Estimates from a network trained on simulations.

[ML-DFT-r2SCAN] iridium nickel silicide (Ir3NiSi2) (space group P-4m2), (111)-oriented surface: work function = 5.05 eV
[ML-DFT-r2SCAN] Ho2IrSn6 (space group Fddd): phonon-limited resistivity at 300 K = 39.2 μΩ cm
[ML-DFT-r2SCAN] Hg impurity in Ta at T = 750 K: free energy of segregation to grain boundaries = -0.48 eV
[ML-DFT-r2SCAN] Bi3Ir24Pd4Au2 (space group P4mm): plasma frequency = 3.92 eV
[ML-DFT-r2SCAN] chromium iron rhodium phosphide (CrFe2RhP2) (space group Pmc2_1): bulk modulus = 161 GPa
[ML-r²SCAN with hybrid band edges] 4H-SiC channel with a SiTiO4 dielectric (remark: a learned potential made the glass; this method failed a lab check): electron barrier = 0.63 eV
[ML-r²SCAN+rVV10] PtGe2(101) with a Sc2Si2O7(110) overlayer, coincidence cell 3 (remark: this method failed a lab check): work of separation = 0.75 J/m²
[ML-DFT-HSE06] hafnium vanadium fluoride (HfVF6) (space group C2/m), (100)-oriented surface, from the bulk band edges: ionization energy = 5.85 eV
[ML-r²SCAN+rVV10] YMnW2O8 (space group P2/c): predicted band gap = 0.40 eV
[ML-DFT-r2SCAN] Ca2HfSnN4 (space group C2/m), (20-1) surface, from the bulk band edges: ionization energy = 3.76 eV
[an ML model of a dielectric-dependent hybrid+SOC] interface of β-(In0.25Ga0.75)2O3 with β-Ga2O3, (010) orientation, at the in-plane lattice constant of β-Al0.25In0.25Ga1.5O3 (remark: this method failed a lab check): hole barrier from the first layer into the second = 0.02 eV
[ML-DFT-r2SCAN] calcium strontium aluminum nitride (CaSr2Al2N4) (space group Cm): static dielectric constant = 16.1